{"formula": "Pnma CoB(110) on Pbcn FeAl3Si2(001)", "xc": "ML-r2SCAN+rVV10", "remark": "this method failed a lab check", "work of separation [J/m²]": 4.10}
{"formula": "Al2O3(01-12) (R-3c) covered by RbHoS2(11-20) (R-3m)", "xc": "ML-r2SCAN+rVV10", "remark": "this method failed a lab check", "work of separation [J/m²]": 0.79}
{"formula": "MgMoN2(10-12) (P6_3/mmc) covered by Ti3AlN(110) (Pm-3m)", "xc": "ML-r2SCAN+rVV10", "remark": "this method failed a lab check", "work of separation [J/m²]": 4.32}
{"formula": "C(111) (Fd-3m) covered by NaF(100) (Fm-3m)", "xc": "ML-r2SCAN+rVV10", "remark": "this method failed a lab check", "work of separation [J/m²]": 0.40}